These calculated values have been blurred a little, so none is exact.

In the approximate PBE0 description of P(Si)-V(Zr) in zircon-type O4SiZr (remark: P_Si–v_Zr can rearrange into a lower defect), the pairing energy for P(Si)⁺¹ + V(Zr)⁻² -> (P(Si)–V(Zr))⁻¹ (isolated defects minus complex) is 0.67 eV.
With the approximate HSE06 hybrid DFT functional, the metastable charge-state transition level (+5/+4) under the CBM for Ca(Zr)-N(O) in monoclinic O2Zr (remark: Ca_Zr–N_O(+5) may not be converged) works out to 4.3 eV.
According to approximate r2SCAN meta-GGA, the energy of segregation from the silicon interior to the interface for substitutional C on Ge or Si sites at the Ge/Si(001) interface (1.69×10¹⁴ atoms/cm²) equals -0.02 eV.
The approximate HSE06 hybrid DFT functional places the pairing energy for n-type limit, EF = Ec (isolated defects minus complex) for Al on Zn's site next to Al on Zn's site in wurtzite ZnO (P63mc) at -0.28 eV.
Evaluating the segregation energy normalised per defect for the Σ5(210) Rh GB interstitially co-doped with S at position 1 and C at position 2 with approximate r2SCAN meta-GGA gives -0.81 eV.
The approximate r2SCAN meta-GGA functional places the metastable charge-state transition level (−1/−2) referenced to the VBM for Nb(Ti)-V(Ti) in anatase O2Ti (I41/amd, tetragonal) at about 1.40 eV.
The predicted ΦBn shift for substitutional Al on Si site 4 of plane 3, with 4 Si nearest neighbors, in sample 3 of an amorphous Co0.50Si0.50 contact to Si, using approximate HSE06 with spin–orbit coupling, is about 0.4 eV.
Result for C migration by the interstitial mechanism in BN (P63/mmc, hexagonal, charge 0, unpaired electrons: 2), approximate r2SCAN meta-GGA level, migration barrier in the (0 0 1) plane: 0.48 eV.
The short answer is that the approximate r2SCAN meta-GGA rigid work of separation for largely disordered AlTl on amorphous ZrO2 with 7 O/nm² between them (remark: a learned potential made the glass) is 3.6 J/m^2.
Checked the approximate r2SCAN (VASP, relaxed) segregation energy with respect to a bulk site for B_Ge in the film at the a-Ti0.50Ge0.50/Ge interface (sample 1, site 6, neighbors: 7 Ti, 1 Ge) and got about 0.09 eV.
The approximate HSE06 hybrid DFT electron barrier from Si into GaP for the GaP/Si(001) interface is 0.3 eV.
[approximate r2SCAN+rVV10] The work of separation for AgMg(110) on ZrO2(111) (baddeleyite structure) (remark: this method failed a lab check: a work of adhesion's change between two substrates) is about 0.60 J/m^2.
Entry for Na_i at the Ge/Si(110) heterointerface (1.59×10¹⁴ atoms/cm²): approximate r2SCAN meta-GGA energy of segregation from the silicon interior to the interface = -0.4 eV.
For the As-on-N substitutional defect at the interface of AlN on (0001)-oriented GaN (2.85×10¹⁴ atoms/cm²), the interface segregation energy with respect to a bulk-like site in AlN at the approximate HSE06 hybrid DFT level of theory is -1.49 eV.
For F migration by the vacancy mechanism in HfO2 (Pca21, polar orthorhombic, on O's site, paired with a vacancy of O, charge +1) (remark: At the highest saddle the closed shell isn't the lowest electronic state; If the spin changes on the way, to 2 unpaired electrons, the barrier in r2SCAN could be as low as 2.42 eV; If the spin changes on the way, to 2 unpaired electrons, the barrier in HSE06 could be as low as 2.57 eV; In r2SCAN, in the smaller cell, this record's own spin lies at only 1.73 eV at the highest saddle of the path with 2 unpaired electrons), the upper-bound estimate of the three-dimensional migration energy barrier at the approximate r2SCAN meta-GGA level of theory is about 3.8 eV.
Entry for Ca(Zr)-Mg(Zr) in m-O2Zr (remark: the host may rearrange around Ca_Zr–Mg_Zr(0); the host may rearrange around Ca_Zr(0)): approximate PBE0 pairing energy for Ca(Zr)⁰ + Mg(Zr)⁰ -> (Ca(Zr)–Mg(Zr))⁰ (isolated defects minus complex) = 1.02 eV.
